# A fitted model's guesses for known or invented materials

formula	space group	method	result
trigonal P2H8GeF6	P-3m1	ML-r2SCAN+rVV10	crystallographic density Dx 2.2 g cm⁻³
cubic Sc2CoSe4	Fd-3m	ML-DFT-r2SCAN	hole DOS mass mdh 1.3 m₀